Estimated by a model fitted to DFT

1. monoclinic HfO2 [P21/c], vacancy of Hf next to a vacancy of Hf: ML-HSE06 equilibrium binding energy at mid-gap -1.72 eV